Estimates, from a fitted model

# ML-estimated enthalpy of formation from the elements [eV/at.]; ML-estimated volume per atom [Å³]; ML-estimated Debye temperature Θ_D [K]; ML-estimated elastic modulus E [GPa]; ML-estimated highest Γ-point phonon frequency [cm^-1]
Mn3PAl: -0.49, 13.0, 447, 184, 450
LuLi3O3: -2.76, 10.3, 536, 165, 660
BaRb2F4: -3.44, 22, 232, 37.6, 270
Ni0.09Zn0.91O: -1.75, 11.8, 424, 122, 590
LuPt2: -1.01, 17.8, 247, 213, 220
Fe4Ho2SrO10: -2.60, 11.8, 488, 195, 700
Zn5Na: -0.09, 17.5, 317, 84, 240
Nd0.61Eu0.39 (R-3m): -0.04, 41, 134, 29.4, 110
K2CuH12Mo2O14: -1.39, 11.0, 324, 34.0, 2900
BaCl2O6: -0.89, 16.2, 234, 28.4, 1000
NaTmRe2O9: -2.23, 14.1, 277, 67, 990
CsNBr2 (Pnma): -0.91, 35, 106, 12.3, 880
AsSn2: -0.10, 25, 220, 75, 140
MgNaN: -0.54, 13.6, 591, 122, 500
Hf2O17: -0.90, 14.9, 256, 39.6, 1400
Na3P2: -0.52, 23, 339, 39.3, 350
LaSi6: -0.20, 20, 456, 123, 480
VOs2: -0.11, 14.0, 387, 365, 250
Al5Fe: -0.21, 15.1, 500, 151, 430
AlGa2: -0.05, 18.0, 297, 74, 280
NdLiH2Se2O9: -1.68, 12.5, 351, 66, 1600
Sr2MnGa2: -0.33, 27, 229, 54, 220
Al10SrO16 (Fd-3m): -3.48, 9.3, 848, 294, 890
AgCsTe: -0.74, 37, 142, 31.7, 130
Fe4Ge3O12: -1.80, 11.2, 561, 177, 850
Ta2Ba2O7: -3.31, 14.5, 354, 163, 860
TbSCl: -2.48, 24, 249, 65, 320
KNb0.94Ta0.06O3: -2.80, 13.1, 470, 176, 640
Sn3Fe: -0.02, 21, 262, 109, 210
CsTl3: -0.18, 36, 90.2, 17.7, 100
Ge0.68Sn0.32 (Fd-3m): 0.02, 26, 292, 88, 270
TaZr2B: -0.46, 17.2, 336, 193, 510